# Learned estimates of DFT results for materials that may not exist

monoclinic C$_{4}$H$_{6}$MgO$_{6}$ (P2$_{1}$/c, monoclinic) by ML-r2SCAN+U+rVV10 (remark: without LO-TO splitting) -> maximum zone-center phonon frequency (no LO-TO splitting) 3413 cm^-1
orthorhombic copper(II) tantalate (CuTa$_{2}$O$_{6}$) (Pbcn, orthorhombic) by ML-DFT (r2SCAN) (remark: without LO-TO splitting) -> maximum zone-center phonon frequency (no LO-TO splitting) 900 cm^-1
monoclinic Dy$_{9}$Zr$_{2}$Cu$_{6}$O$_{28}$ (Cm, monoclinic) by ML-r2SCAN+U (remark: without LO-TO splitting) -> maximum zone-center phonon frequency (no LO-TO splitting) 738 cm^-1
rhombohedral MgZrN$_{2}$ (R$\bar{3}$m, rhombohedral) by ML-DFT (r2SCAN) (remark: without LO-TO splitting) -> maximum zone-center phonon frequency (no LO-TO splitting) 643 cm^-1
tetragonal Mg$_{3}$InCoO$_{6}$ (P4$_{2}$/n, tetragonal) by ML-DFT (r2SCAN) (remark: without LO-TO splitting) -> maximum zone-center phonon frequency (no LO-TO splitting) 653 cm^-1
monoclinic strontium hafnium sulfide (SrHfS$_{3}$) (P2$_{1}$/m, monoclinic) by ML-DFT (r2SCAN) (remark: without LO-TO splitting) -> maximum zone-center phonon frequency (no LO-TO splitting) 367 cm^-1
trigonal Ba$_{3}$YMg$_{3}$Cd$_{9}$Cu (P3m1, trigonal) by ML-DFT (r2SCAN) (remark: without LO-TO splitting) -> maximum zone-center phonon frequency (no LO-TO splitting) 215 cm^-1
LiNb2Cr3GeO12 (P-3m1) by ML-DFT (r2SCAN) (remark: without LO-TO splitting) -> maximum zone-center phonon frequency (no LO-TO splitting) 839 cm^-1
monoclinic NaSr$_{5}$GeSe$_{5}$ (P2, monoclinic) by ML-r2SCAN+rVV10 (remark: without LO-TO splitting) -> maximum zone-center phonon frequency (no LO-TO splitting) 204 cm^-1
tetragonal Zn$_{3}$BeSe$_{4}$ (I$\bar{4}$2m, tetragonal) by ML-DFT (r2SCAN) (remark: without LO-TO splitting) -> maximum zone-center phonon frequency (no LO-TO splitting) 469 cm^-1
triclinic NaLiSi$_{2}$O$_{7}$ (P$\bar{1}$, triclinic) by ML-r2SCAN+U (remark: without LO-TO splitting) -> maximum zone-center phonon frequency (no LO-TO splitting) 1227 cm^-1
monoclinic Y$_{2}$PdCoO$_{6}$ (P2$_{1}$/c, monoclinic) by ML-r2SCAN+U (remark: without LO-TO splitting) -> maximum zone-center phonon frequency (no LO-TO splitting) 602 cm^-1